Machine-learning estimates, not calculations

## monoclinic HfO2, B in place of one Hf atom paired with Y in place of one Hf atom
surrogate HSE06 results
remark: shallow levels aren't counted
position of the +1/0 level above the VBM: 0.51 eV